Task: estimate the ML-DFT-r2SCAN result for Ba3Cu2In4 (C2/m, monoclinic).
Answer: plasma energy 2.66 eV